Estimates from a network trained on simulations for known or invented materials (not calculations)

With ML-r2SCAN meta-GGA, we obtain for the Cs₂NaEuF₆ (100) surface [Fm3̄m] an ionization energy of 5.00 eV.